# Approximate values from a learned model for possibly hypothetical materials (not simulated directly)

[ML-r2SCAN] Ga₃AuNb₁₂ in Pmmm, point defect v_Nb⁰, Nb-rich regime: E_f = 1.85 eV